amorphous SiO2/HfO2 with an oxide layer of 75% Ho and 25% Ge by ML-DFT (r2SCAN) (remark: a learned potential made the glass; this method failed a lab check; the HfO2 is largely crystalline) → ΔV_th -0.29 V
amorphous SiO2–HfO2 dielectric stack incorporating a layer of V–W–O with cation fractions of 50% V and 50% W by ML-DFT (r2SCAN) (remark: a learned potential made the glass; this method failed a lab check; the HfO2 is largely crystalline) → ΔV_th -0.22 V
amorphous SiO2–HfO2 dielectric stack incorporating a layer of Sr–U–O with cation fractions of 50% Sr and 50% U by ML-DFT (r2SCAN) (remark: a learned potential made the glass; this method failed a lab check; the HfO2 is largely crystalline) → ΔV_th -0.48 V
amorphous SiO2–HfO2 dielectric stack incorporating a layer of Yb–Zr–O with cation fractions of 75% Yb and 25% Zr by ML-DFT (r2SCAN) (remark: a learned potential made the glass; this method failed a lab check; the HfO2 is largely crystalline) → ΔV_th -0.20 V
amorphous SiO2/HfO2 with an oxide layer of 75% Sc and 25% Nd by ML-DFT (r2SCAN) (remark: a learned potential made the glass; this method failed a lab check; the HfO2 is largely crystalline) → ΔV_th -0.26 V
amorphous SiO2/HfO2 with an oxide layer of 50% Al and 50% Sm by ML-DFT (r2SCAN) (remark: a learned potential made the glass; this method failed a lab check; the HfO2 is largely crystalline) → ΔV_th -0.25 V
amorphous SiO2–HfO2 dielectric stack incorporating a layer of Sn–Mg–O with cation fractions of 50% Sn and 50% Mg by ML-DFT (r2SCAN) (remark: a learned potential made the glass; this method failed a lab check; the HfO2 is largely crystalline) → ΔV_th -0.17 V
amorphous SiO2–HfO2 dielectric stack incorporating a layer of Na–Sc–O with cation fractions of 75% Na and 25% Sc by ML-DFT (r2SCAN) (remark: a learned potential made the glass; this method failed a lab check; the HfO2 is largely crystalline) → ΔV_th -1.31 V
amorphous SiO2/HfO2 interface with 10.9×10¹⁴ cations per cm² (50% P, 50% In) added as an oxide layer by ML-DFT (r2SCAN) (remark: a learned potential made the glass; this method failed a lab check; the HfO2 is largely crystalline) → ΔV_th -0.26 V
amorphous SiO2–HfO2 dielectric stack incorporating a layer of Ag–Ca–O with cation fractions of 75% Ag and 25% Ca by ML-DFT (r2SCAN) (remark: a learned potential made the glass; this method failed a lab check; the HfO2 is largely crystalline) → ΔV_th -0.98 V
amorphous SiO2–HfO2 dielectric stack incorporating a layer of Gd–W–O with cation fractions of 75% Gd and 25% W by ML-DFT (r2SCAN) (remark: a learned potential made the glass; this method failed a lab check; the HfO2 is largely crystalline) → ΔV_th -0.31 V
amorphous SiO2–HfO2 dielectric stack incorporating a layer of W–Ba–O with cation fractions of 75% W and 25% Ba by ML-DFT (r2SCAN) (remark: a learned potential made the glass; this method failed a lab check; the HfO2 is largely crystalline) → ΔV_th -0.63 V
amorphous SiO2–HfO2 dielectric stack whose thallium oxide interlayer contains 10.9×10¹⁴ cations per square centimetre by ML-DFT (r2SCAN) (remark: a learned potential made the glass; this method failed a lab check; the HfO2 is largely crystalline) → ΔV_th -1.16 V
amorphous SiO2/HfO2 with an oxide layer of 75% Yb and 25% Sc by ML-DFT (r2SCAN) (remark: a learned potential made the glass; this method failed a lab check; the HfO2 is largely crystalline) → ΔV_th -0.22 V
amorphous SiO2/HfO2 with an oxide layer of Ac, at 3.6×10¹⁴ cations/cm² by ML-DFT (r2SCAN) (remark: a learned potential made the glass; this method failed a lab check; the HfO2 is largely crystalline) → ΔV_th -0.60 V
amorphous SiO2–HfO2 dielectric stack whose scandium oxide interlayer contains 10.9×10¹⁴ cations per square centimetre by ML-DFT (r2SCAN) (remark: a learned potential made the glass; this method failed a lab check; the HfO2 is largely crystalline) → ΔV_th -0.12 V
amorphous SiO2/HfO2 with an oxide layer of 75% Ba and 25% U by ML-DFT (r2SCAN) (remark: a learned potential made the glass; this method failed a lab check; the HfO2 is largely crystalline) → ΔV_th -0.91 V
amorphous SiO2/HfO2 with a dipole layer of Bi oxide by ML-DFT (r2SCAN) (remark: a learned potential made the glass; this method failed a lab check; the HfO2 is largely crystalline) → ΔV_th -0.72 V
amorphous SiO2–HfO2 dielectric stack incorporating a layer of Ga–Tc–O with cation fractions of 75% Ga and 25% Tc by ML-DFT (r2SCAN) (remark: a learned potential made the glass; this method failed a lab check; the HfO2 is largely crystalline) → ΔV_th 0.02 V
amorphous SiO2/HfO2 with an oxide layer of 75% Sm and 25% Mg by ML-DFT (r2SCAN) (remark: a learned potential made the glass; this method failed a lab check; the HfO2 is largely crystalline) → ΔV_th -0.48 V
amorphous SiO2/HfO2 with an oxide layer of 75% Y and 25% Mg by ML-DFT (r2SCAN) (remark: a learned potential made the glass; this method failed a lab check; the HfO2 is largely crystalline) → ΔV_th -0.39 V
amorphous SiO2–HfO2 dielectric stack incorporating a layer of Dy–U–O with cation fractions of 50% Dy and 50% U by ML-DFT (r2SCAN) (remark: a learned potential made the glass; this method failed a lab check; the HfO2 is largely crystalline) → ΔV_th -0.19 V
amorphous SiO2/HfO2 with an oxide layer of 75% Al and 25% Ta by ML-DFT (r2SCAN) (remark: a learned potential made the glass; this method failed a lab check; the HfO2 is largely crystalline) → ΔV_th 0.15 V
amorphous SiO2–HfO2 dielectric stack incorporating a layer of Ta–B–O with cation fractions of 75% Ta and 25% B by ML-DFT (r2SCAN) (remark: a learned potential made the glass; this method failed a lab check; the HfO2 is largely crystalline) → ΔV_th -0.21 V
amorphous SiO2–HfO2 dielectric stack whose gadolinium oxide interlayer contains 3.6×10¹⁴ cations per square centimetre by ML-DFT (r2SCAN) (remark: a learned potential made the glass; this method failed a lab check; the HfO2 is largely crystalline) → ΔV_th -0.45 V
amorphous SiO2–HfO2 dielectric stack incorporating a layer of Nb–W–O with cation fractions of 50% Nb and 50% W by ML-DFT (r2SCAN) (remark: a learned potential made the glass; this method failed a lab check; the HfO2 is largely crystalline) → ΔV_th -0.22 V
amorphous SiO2–HfO2 dielectric stack whose germanium oxide interlayer contains 10.9×10¹⁴ cations per square centimetre by ML-DFT (r2SCAN) (remark: a learned potential made the glass; this method failed a lab check; the HfO2 is largely crystalline) → ΔV_th -0.06 V
amorphous SiO2/HfO2 with an oxide layer of 75% Lu and 25% Mn by ML-DFT (r2SCAN) (remark: a learned potential made the glass; this method failed a lab check; the HfO2 is largely crystalline) → ΔV_th -0.21 V
amorphous SiO2–HfO2 dielectric stack incorporating a layer of Mo–Ta–O with cation fractions of 75% Mo and 25% Ta by ML-DFT (r2SCAN) (remark: a learned potential made the glass; this method failed a lab check; the HfO2 is largely crystalline) → ΔV_th -0.27 V
amorphous SiO2–HfO2 dielectric stack incorporating a layer of Gd–Sc–O with cation fractions of 50% Gd and 50% Sc by ML-DFT (r2SCAN) (remark: a learned potential made the glass; this method failed a lab check; the HfO2 is largely crystalline) → ΔV_th -0.30 V
amorphous SiO2–HfO2 dielectric stack incorporating a layer of Gd–Bi–O with cation fractions of 75% Gd and 25% Bi by ML-DFT (r2SCAN) (remark: a learned potential made the glass; this method failed a lab check; the HfO2 is largely crystalline) → ΔV_th -0.57 V
amorphous SiO2–HfO2 dielectric stack incorporating a layer of Th–Ga–O with cation fractions of 75% Th and 25% Ga by ML-DFT (r2SCAN) (remark: a learned potential made the glass; this method failed a lab check; the HfO2 is largely crystalline) → ΔV_th -0.29 V